Surrogate-model predictions

According to ML-r2SCAN, Cl migration by the vacancy mechanism in SiC (space group P63mc) (4H, on Si's site, paired with a vacancy of Si, charge +1) has a migration barrier of 5.38 eV.
According to estimated r2SCAN, interstitial Sb [+3] in Al2O3 (θ-phase) has a hopping barrier for long-range diffusion of 1.38 eV.